Rough figures, taken from calculations and perturbed at random

* zinc-blende InP (F-43m), Cd on In's site next to Si on In's site: approximate HSE06 binding energy (positive if they attract) (between neutral defects) 1.62 eV